# Output of a DFT surrogate (not calculations)

[an ML model of a dielectric-dependent hybrid with spin–orbit coupling] La0.5Y0.5Al0.5Sc0.5O3–PbSnO3 heterointerface, strained to SrZrO3 (001) (remark: this method failed a lab check): band offset CBM(PbSnO3) − CBM(La0.5Y0.5Al0.5Sc0.5O3) = -2.59 eV